Neural-network predictions for known or invented materials:

ML-r²SCAN+U gives the (10-1) surface plane of monoclinic In3 O13 P3 Sr1 (P21/m, #11) (from the bulk band edges) an ionisation energy of 7.56 eV.
ML-r²SCAN+rVV10 predicts that NaTaO3 (010) with a Zr (0001) overlayer (remark: this method failed a lab check) has a W_sep of 1.38 J m⁻².
ML-r²SCAN+rVV10 with HSE06 band edges gives Pm-3m K3OI(100) on I-42m Cu2CdSnS4(001) a VBM of K3OI relative to Cu2CdSnS4 of -0.29 eV.
ML-DFT-r2SCAN gives Ge34Te43Se23 glass (remark: a learned potential made the glass) an εs of 18.8.
ML-r²SCAN with HSE06's shift predicts that (SiO2)0.47(SnO2)0.36(WO3)0.1(GeO2)0.07 glass (remark: a learned potential made the glass; this method failed a lab check) has a predicted optical gap E_opt from Tauc extrapolation of 4.11 eV.
ML-DFT-HSE06 predicts that La2Mg3N4 (R-3m) has a predicted band gap Eg of 1.94 eV.
ML-r²SCAN+rVV10 predicts that Si0.82B0.18O0.916N0.663 glass (remark: a learned potential made the glass) has a Young's modulus E of 125 GPa.
ML-r²SCAN+rVV10 gives tetragonal Al1 Cs1 Cu1 In1 Te4 (I-4, #82) a ΔHf of -0.62 eV atom⁻¹.